Output of a DFT surrogate for real and hypothetical materials (not calculations)

ML-r2SCAN+rVV10 gives P6422 TaSi2(10-10) on P31c Si3N4(10-10) (remark: this method failed a lab check) a work of separation per unit area of 3.0 J m-2. ML-r2SCAN+rVV10 with HSE06 band edges predicts that Cu$_3$TaSe$_4$(110) (P-43m)/Cu$_2$ZnSnS$_4$(100) (I-4) has a hole barrier from Cu$_3$TaSe$_4$ into Cu$_2$ZnSnS$_4$ of 0.3 eV. ML-r2SCAN+rVV10 predicts that the anti-rutile-structured Ti$_2$N(111)/Tl(0001) interface (remark: this method failed a lab check) has an interface separation energy of 1.4 J m-2. ML-r2SCAN+rVV10 with HSE06 band edges predicts that the Sn-ended orthorhombic perovskite-structured CaSnO$_3$(010)/Cu(111) interface has an E$_c$ − E$_F$ at the interface of 1.4 eV. ML-DFT-r2SCAN predicts that amorphous Ti85H15 at 2.066 g/cm³ (remark: a learned potential made the glass) has a static relative permittivity ε$_r$ of 15. ML-DFT-r2SCAN gives Co on ZnO(0001) a γ$_{int}$ of 2.5 J m-2. an ML model of a dielectric-dependent hybrid+SOC predicts that KTaO$_3$/PbHfO$_3$ grown on KTaO$_3$(001) (remark: this method failed a lab check) has a hole barrier from KTaO$_3$ into PbHfO$_3$ of -0.9 eV. ML-DFT-r2SCAN predicts that amorphous Co59Zr17Ta24 (remark: a learned potential made the glass; the modulus is about 15% above a fully relaxed glass's) has an elastic modulus of 134 GPa. ML-r2SCAN+rVV10 gives At2HGeO3·5H2O (space group Pmn21) a B$_0$ of 24 GPa. ML-HSE06+SOC gives ZnTe/In$_{0.6875}$Ga$_{0.3125}$As$_{0.5}$P$_{0.5}$ grown on InP(001) (remark: this method failed a lab check) a hole barrier from ZnTe into In$_{0.6875}$Ga$_{0.3125}$As$_{0.5}$P$_{0.5}$ of 0.3 eV. ML-r2SCAN and HSE06 gives trigonal Ba$_3$Zn$_4$CdIr$_2$O$_{13}$ (space group P-3) a static k value of 18. ML-DFT-HSE06 predicts that trigonal PbPu$_2$O$_6$ (space group P-31m) has a predicted E$_g$ of 2.1 eV.